Surrogate-model predictions for materials that may not exist

Hg3Nb2O6 (P-1), (101) surface
functional: ML-r2SCAN meta-GGA
ionization potential: 6.7 eV

triclinic SrCaPrSbO6 (101) surface (P-1)
functional: ML-r2SCAN meta-GGA
remark: 4f levels left out
ionization potential: 4.6 eV

tetragonal RbMnCl2F (100) surface (P4/mmm)
functional: ML-r²SCAN+U
ionization potential: 6.1 eV

thortveitite-type Lu2Si2O7 (30-2) surface
functional: ML-r2SCAN meta-GGA
ionization potential: 6.8 eV

monoclinic Ga2Al2SiSb2Se (30-1) surface (C2)
functional: ML-r²SCAN+rVV10
ionization potential: 5.0 eV

monoclinic YTaO4 (010) surface (P2_1/c)
functional: ML-r2SCAN meta-GGA
ionization potential: 7.2 eV

monoclinic CuNaGe2O6 (100) surface (C2/c)
functional: ML-r2SCAN meta-GGA
ionization potential: 6.7 eV

orthorhombic Ba3SiSe5 (210) surface (Pnma)
functional: ML-r2SCAN meta-GGA
ionization potential: 4.3 eV

trigonal Li2TcN2 (10-10) surface (P-3m1)
functional: ML-r2SCAN meta-GGA
ionization potential: 2.3 eV

Y4SbPH6 (P31m), (11-20) surface
functional: ML-r2SCAN meta-GGA
ionization potential: 3.7 eV

MnGeP2 chalcopyrite (110) surface
functional: ML-r2SCAN meta-GGA
ionization potential: 5.4 eV

rhombohedral Tl3Bi3US8 (10-17) surface (R-3m)
functional: ML-r²SCAN+rVV10
ionization potential: 4.1 eV